Values estimated by a neural network for materials that may not exist (not calculations).

With ML-DFT-r2SCAN, we obtain for ZrCs2Ge3O9 (space group P63/m, no. 176) an effective mass of electrons of 0.48 m_0.
Calculations on C18H18Cl2F4N2Pd (space group P-1, no. 2) with ML-r2SCAN+rVV10 yield an effective mass of electrons of 10.5 m_0.